Values estimated by a neural network for real and hypothetical materials

ML-r2SCAN run on tetragonal LaAu6(114) slab (I4/mmm, tetragonal) finished: WF = 4.27 eV